Approximate values from a learned model for real and hypothetical materials

With ML-DFT (r2SCAN), we obtain for tetragonal Ni12WTi3 (P4/mmm) a ρλ product along the best axis of 16 ×10⁻¹⁶ Ω m². With ML-DFT (r2SCAN), we obtain for tetragonal Y2MgSbAu4 (P4/mmm) a ρλ product along the best axis of 15 ×10⁻¹⁶ Ω m². With ML-DFT (r2SCAN), we obtain for PdPtSn4 (P4/mmm) a ρλ product along the best axis of 14 ×10⁻¹⁶ Ω m². With ML-DFT (r2SCAN), we obtain for orthorhombic Mn5Cu3Hf4 (Amm2) a ρλ product along the best axis of 23 ×10⁻¹⁶ Ω m². With ML-DFT (r2SCAN), we obtain for tetragonal CuScLa2 (P4mm) a ρλ product along the best axis of 13 ×10⁻¹⁶ Ω m². With ML-DFT (r2SCAN), we obtain for Hf4Nb2Mo (P-1) a ρλ product along the best axis of 9 ×10⁻¹⁶ Ω m². With ML-DFT (r2SCAN), we obtain for monoclinic Ir3O (P21/m) a ρλ product along the best axis of 6.7 ×10⁻¹⁶ Ω m². Calculations on tetragonal Pt4CoFeMo2 (P4/mmm) with ML-DFT (r2SCAN) yield a ρλ product along the best axis of 9 ×10⁻¹⁶ Ω m². Calculations on orthorhombic AlLa2B6 (Pbam) with ML-DFT (r2SCAN) yield a ρλ product along the best axis of 18 ×10⁻¹⁶ Ω m². Calculations on La2RhZnIn (P21/m) with ML-DFT (r2SCAN) yield a ρλ product along the best axis of 21 ×10⁻¹⁶ Ω m². Calculations on hexagonal CrTi4O2S (P-6m2) with ML-DFT (r2SCAN) yield a ρλ product along the best axis of 16 ×10⁻¹⁶ Ω m². Calculations on tetragonal CoMgCa2Sb (P4/mmm) with ML-r2SCAN+rVV10 yield a ρλ product along the best axis of 39 ×10⁻¹⁶ Ω m². With ML-DFT (r2SCAN), we obtain for hexagonal Co3LaB2 (P6/mmm) a ρλ product along the best axis of 10 ×10⁻¹⁶ Ω m². Calculations on AlIr3 (Cmmm) with ML-DFT (r2SCAN) yield a ρλ product along the best axis of 5.8 ×10⁻¹⁶ Ω m². With ML-DFT (r2SCAN), we obtain for monoclinic Al2YLa6 (C2/m) a ρλ product along the best axis of 21 ×10⁻¹⁶ Ω m². Calculations on monoclinic Ir2Y2Si (C2/c) with ML-DFT (r2SCAN) yield a ρλ product along the best axis of 15 ×10⁻¹⁶ Ω m². With ML-DFT (r2SCAN), we obtain for trigonal Rh2Ti6N (P-3m1) a ρλ product along the best axis of 16 ×10⁻¹⁶ Ω m². Calculations on K3ZrSiOsAu7 (Pnma) with ML-DFT (r2SCAN) yield a ρλ product along the best axis of 23 ×10⁻¹⁶ Ω m². With ML-DFT (r2SCAN), we obtain for orthorhombic Ag5IrY6 (Cmmm) a ρλ product along the best axis of 13 ×10⁻¹⁶ Ω m². Calculations on rhombohedral SnP (R-3m) with ML-r2SCAN+rVV10 yield a ρλ product along the best axis of 23 ×10⁻¹⁶ Ω m². With ML-DFT (r2SCAN), we obtain for YNiGe3 (Cmmm) a ρλ product along the best axis of 16 ×10⁻¹⁶ Ω m². With ML-DFT (r2SCAN), we obtain for monoclinic Cr5HgTe8 (C2/m) a ρλ product along the best axis of 47 ×10⁻¹⁶ Ω m². Calculations on orthorhombic PdMg2Sr (Cmcm) with ML-DFT (r2SCAN) yield a ρλ product along the best axis of 12 ×10⁻¹⁶ Ω m². With ML-DFT (r2SCAN), we obtain for La12Zn7Ni3Ag3Au12 (C2/m) a ρλ product along the best axis of 15 ×10⁻¹⁶ Ω m².